Estimates from a network trained on simulations for real and hypothetical materials (not simulated directly).

Crystal; Theory; Remark; Result
1L-MoS2/ZrSiS; ML-r²SCAN+rVV10 with HSE06 band edges; this method failed a lab check; Schottky barrier to the conduction band 0.74 eV
amorphous Si0.77Al0.15Sc0.08O1.885; ML-r2SCAN; a learned potential made the glass; predicted bandgap energy with band tails included 4.57 eV